{"formula": "MnRhPtGa", "sg": "Pmmm", "xc": "ML-r2SCAN", "lowest plasmon excitation energy [eV]": 17.3}